Values estimated by a neural network for possibly hypothetical materials (not first-principles results)

ML-r²SCAN with HSE06 band edges run on ZrH/AlSb(001) interface (remark: this method failed a lab check) finished: n-type SBH = 0.8 eV
ML-r²SCAN with HSE06 band edges run on AuPb2/ZnO(10-10) interface (remark: this method failed a lab check) finished: n-type SBH = 0.0 eV
ML-r²SCAN with HSE06 band edges run on W2B on AlGaN2(0001) (remark: this method failed a lab check) finished: n-type SBH = 1.4 eV
ML-r²SCAN with HSE06 band edges run on NbTe2/diamond(110) interface (remark: this method failed a lab check) finished: n-type SBH = 3.8 eV